A fitted model's guesses for possibly hypothetical materials

ML-r2SCAN gives Ac₂Zn₂SbAsO₂ [P4mm] a splitting of the top two valence bands of 0.000 eV.
ML-r2SCAN predicts that PdPt₆Zn₅ [Immm] has a density of states at the Fermi level with spin-orbit coupling of 0.348 per eV per atom.
ML-r2SCAN+U gives Cs₂Ni(NO₃)₄ [Cc] an estimated smallest valence-to-conduction band separation at the same k-point of 3.66 eV.
ML-r2SCAN predicts that Ca₃NF₃ [Pm-3m] has a vibrational free energy at 1000 K of -281 meV/atom.
ML-r2SCAN+rVV10 predicts that a-Ta-Pb-O (cation ratio Ta:Pb = 88:12) (remark: a learned potential made the glass) has an average nearest-neighbor bond length of 2.035 Å.
ML-r2SCAN gives FrNa₂Be₆(BO₃)₅ [C2] an effective e33 along the optimum direction of 0.13 C m⁻².
ML-r2SCAN gives ZrTi₂Zn₃ [P4/mmm] a universal anisotropy index A^U of 2.44.
ML-r2SCAN+rVV10 gives a-Si₀.₂₈₆C₀.₇₁₄:H (37 at.% H, mass density 2.378 g cm⁻³) (remark: a learned potential made the glass; the potential biases the coordination) a mean coordination number (MCN) of 3.9.
ML-r2SCAN predicts that Ca₂AgFe₄Si₃ [P-4m2] has a universal anisotropy index A^U of 0.36.
ML-r2SCAN predicts that Te₂Sb₃ [R-3m] has a volume-normalized absorption cross section of a small nanosphere in water (400–700 nm) of 6.06 μm²/μm³.
ML-r2SCAN predicts that CdAl₂Se₄ [I-4] has a maximum energy harvesting figure of merit of 0.64 GPa.
ML-r2SCAN shifted to the HSE06 gap gives NaSm₂AgC₄O₁₂ [Cmce] an index of refraction for c-polarized light (589 nm) of 1.69.